| Crystal | Functional | Remark | Formation energy [eV/atom] |
|---|---|---|---|
| amorphous (Nb2O5)0.748(WO3)0.198(Ta2O5)0.054 | ML-r2SCAN+rVV10 | a learned potential made the glass | -2.76 |
| amorphous Sn68Mg26W6 oxide | ML-r2SCAN+rVV10 | a learned potential made the glass | -2.03 |
| amorphous Ga39In33Zn28 oxide | ML-r2SCAN+rVV10 | a learned potential made the glass | -1.82 |
| glassy Ta0.56La0.32Pb0.12O2 | ML-r2SCAN+rVV10 | a learned potential made the glass | -3.18 |
| Fe33Co32Zr10B25 glass | ML-r²SCAN | a learned potential made the glass | -0.09 |
| amorphous Ti48Nb44La8 oxide | ML-r2SCAN+rVV10 | a learned potential made the glass | -3.14 |
| amorphous (Li2O)0.538(WO3)0.215(HfO2)0.138(TeO2)0.108 | ML-r2SCAN+rVV10 | a learned potential made the glass | -2.43 |
| amorphous (HfO2)0.482(La2O3)0.205(WO3)0.313 | ML-r2SCAN+rVV10 | a learned potential made the glass | -3.30 |
| Fe81Ta19 glass | ML-r²SCAN | a learned potential made the glass | 0.13 |
| amorphous Si64C20N8H8 (at.%, ρ = 2.263 g/cm³) | ML-r2SCAN+rVV10 | a learned potential made the glass | 0.11 |
| amorphous (HfO2)0.87(Sc2O3)0.13 | ML-r2SCAN+rVV10 | a learned potential made the glass | -3.76 |
| amorphous Nb37Ti36Hf27 oxide | ML-r2SCAN+rVV10 | a learned potential made the glass | -3.23 |